Values estimated by a neural network for materials that may not exist.

[ML-r²SCAN] MgCoSi (magnesium cobalt silicide) (Pnma, No. 62), (112) slab: WF = 4.22 eV
[ML-r²SCAN] Ag4AuTe5 (silver gold telluride) (I4/m, No. 87), (310) slab: E_surf = 0.34 J m-2
[ML-r²SCAN+U] MnFe6(PO4)8 (P1): formation enthalpy = -2.13 eV per atom
[ML-r²SCAN with HSE06's shift] non-crystalline Si0.46Zr0.21La0.2P0.13O1.96 (remark: a learned potential made the glass; this method failed a lab check): predicted optical band gap E_g from the Tauc plot = 5.96 eV
[ML-r²SCAN] crystalline Ru3Hf/a-ZrO2, with 4.5 interfacial O atoms per nm² (remark: a learned potential made the glass): work of separation W_sep without relaxation = 3.74 J m-2
[ML-r²SCAN] InAs(100) contacted by NbSi2: interfacial energy σ = 1.47 J m-2
[ML-r²SCAN+rVV10] MnAs(10-10) (P63/mmc)/N(100) (Fd-3m) interface (remark: this method failed a lab check): work of separation per unit area = 0.59 J m-2
[ML-r²SCAN] Mg2HfO4 (magnesium hafnium oxide) (P21, No. 4): formation enthalpy = -3.29 eV per atom
[ML-r²SCAN with HSE06 band edges] K4BaY6S12 (potassium barium yttrium sulfide) (C2/m, No. 12), native Ba interstitial (Ba_{i}), at the allowed chemical potentials that minimize its formation energy (remark: further charges may be stable): defect formation energy E^f for a mid-gap Fermi level = 1.32 eV
[ML-r²SCAN] intermetallic ScMnAl (Imma, No. 74), Al_Mn–Mn_Al double antisite, charge: 0: ΔE for site exchange of a nearby atom pair = 0.06 eV
[ML-r²SCAN with hybrid band edges] a-La0.8Si0.2O1.6 in contact with GaAs (remark: a learned potential made the glass; this method failed a lab check): CBO (barrier for electrons) = 2.34 eV
[ML-r²SCAN] intermetallic Y3Tl4 (R-3, No. 148): incompressibility = 59 GPa
[ML-r²SCAN+rVV10] Cs2TeBr6(111) (Fm-3m)/TlSbTe2(10-11) (R-3m) interface (remark: this method failed a lab check): work of separation per unit area = 0.23 J m-2
[ML-r²SCAN] Na2SeO4 (sodium selenate) (Fddd, No. 70), neutral Na monovacancy (V_{Na}), in the sodium-rich limit: ΔE_f = 5.65 eV
[ML-r²SCAN+rVV10] HfO2(101) (P42/nmc)/GaAs(111)B (F-43m) interface (remark: this method failed a lab check): work of separation per unit area = 0.86 J m-2
[ML-r²SCAN+U] FrMnMo2O8 (francium manganese molybdenum oxide) (C2/m, No. 12): incompressibility = 26.3 GPa